Machine-learning estimates, not calculations

formula & theory & remark & W_sep [J m-2] \\
\hline
AgMg(110) in contact with CuAl2-type dinickel boride (101) & estimated r²SCAN+rVV10 & this method has passed no lab check, and failed one on pairs that react & 3 \\
titanium diboride (101̄1)/aluminum(110) junction & estimated r²SCAN+rVV10 & - & 2.6 \\